Rough figures, taken from calculations and perturbed at random.

Estimated hole barrier for the NiSi2 (111)/PdSe (100) interface (remark: this method failed a lab check: a barrier's change between two metals on one substrate) (approximate r2SCAN+rVV10 with HSE06 band edges): about 0.77 eV.
We report the approximate r2SCAN+rVV10 with HSE06 band edges hole barrier for the V3Ge (100)/MgIn2S4 (100) interface (remark: this method failed a lab check: a barrier's change between two metals on one substrate) as 3.1 eV.
The hole barrier that approximate r2SCAN+rVV10 with HSE06 band edges assigns to the Ga (111)/PbS (110) interface (remark: this method failed a lab check: a barrier's change between two metals on one substrate) is about 1.09 eV.
The approximate r2SCAN+rVV10 with HSE06 band edges prediction for the hole barrier of the PdAs2 (100)/Cu2WS4 (001) interface (remark: this method failed a lab check: a barrier's change between two metals on one substrate) is 1.1 eV.
When Pt5Ga3 on SiGe(001) (remark: this method failed its lab check) is treated with approximate r2SCAN with HSE06 band edges, the hole barrier is 0.39 eV.
According to approximate r2SCAN with HSE06 band edges, the hole barrier for Si (001) contacted by PtSi, with interfacial Se (remark: this method failed its lab check) equals about 0.6 eV.
In this work, the hole barrier for amorphous Ge0.7Al0.3O1.85 on GaN (remark: a learned potential made the glass) at the approximate r2SCAN with hybrid band edges level is 2.0 eV.
We report the approximate r2SCAN+rVV10 with HSE06 band edges hole barrier for the Td-MoTe2–1L ZrS2 interface (remark: this method failed a lab check: a barrier's change between two contacts, against spectra) as 1.7 eV.
With approximate r2SCAN+rVV10 with HSE06 band edges, the hole barrier for Pm-3m VTc(110) on Pbam Ca2SnO4(010) (remark: this method failed a lab check: a barrier's change between two metals on one substrate) is 4.10 eV.
Approximate r2SCAN+rVV10 with HSE06 band edges predicts the hole barrier for the Pd13Te3 (110)/IrSb3 (110) interface (remark: this method failed a lab check: a barrier's change between two metals on one substrate) to be 0.41 eV.
